Machine-learning estimates, not calculations

S migration by the interstitial mechanism in YF3 [Pnma] (orthorhombic, charge -2) was studied in estimated r²SCAN, where its migration barrier equals 1.1 eV.
Sc$_{\mathrm{i}}$ diffusion in hexagonal BeO [P6$_3$mc] (wurtzite, charge state +3) was studied in surrogate r²SCAN, where its migration barrier equals 1.93 eV.
Within ML-r²SCAN, vacancy-mediated As diffusion on the Ga sublattice in GaN (charge state -1) is found to have a migration barrier of 2.81 eV.
Si$_{\mathrm{i}}$ diffusion in tetragonal SrTiO$_3$ [I4/mcm] (tetragonal, charge state 0) was studied in ML-predicted r²SCAN, where its migration barrier equals 1.36 eV.
Te$_{\mathrm{i}}$ diffusion in rhombohedral Al$_2$O$_3$ [R-3c] (corundum, charge state +2) was studied in ML-estimated HSE06, where its migration barrier equals 2.52 eV.
Within ML-HSE06, Au$_{\mathrm{i}}$ diffusion in cubic BN [F-43m] (zinc-blende, charge state +1) is found to have a migration barrier of 1.7 eV.
Within ML-predicted r²SCAN, vacancy-mediated I diffusion on the C sublattice in cubic TaC [Fm-3m] (rock-salt) is found to have a migration barrier of 4.2 eV.
Within ML-predicted HSE06, O migration by the interstitial mechanism in MoS2 [P63/mmc] (bulk 2H, charge 0) is found to have a migration barrier of 1.65 eV.
S$_{\mathrm{i}}$ diffusion in GaSb (charge state 0) was studied in ML-r²SCAN, where its migration barrier equals 0.87 eV.
Mo$_{\mathrm{i}}$ diffusion in tetragonal TiO$_2$ [I4$_1$/amd] (anatase, charge state +3) was studied in ML-estimated r²SCAN, where its migration barrier equals 1.48 eV.
Within ML-estimated r²SCAN, C migration by the vacancy mechanism in Sc2O3 [Ia-3] (bixbyite, on O's site, paired with a vacancy of O, charge 0) is found to have a migration barrier of 2.36 eV.
Within ML-r²SCAN, Co$_{\mathrm{i}}$ diffusion in cubic ordered Si$_{0.5}$Ge$_{0.5}$ [F-43m] (ordered zinc-blende, charge state +3) is found to have a migration barrier of 0.98 eV.